Surrogate-model predictions

surrogate HSE06 gives the Li–Si complex (LiHf–SiHf) in polar orthorhombic HfO₂ in No. 29 a complex binding energy (isolated defects minus complex) for (Li_Hf-Si_Hf)[5-] from Li_Hf[3-] + Si_Hf[2-] of -0.34 eV.
ML-HSE06 gives C on Zr's site next to W on Zr's site in monoclinic ZrO2 in P21/c a complex binding energy (isolated defects minus complex) for (C_Zr-W_Zr)[2-] from C_Zr[2-] + W_Zr[0] of 0.64 eV.
ML-predicted HSE06 gives a vacancy of O next to interstitial Li in alpha-quartz SiO2 in P3221 a complex binding energy (isolated defects minus complex) for (V_O-Liᵢ)[1-] from V_O[0] + Liᵢ[1-] of 0.88 eV.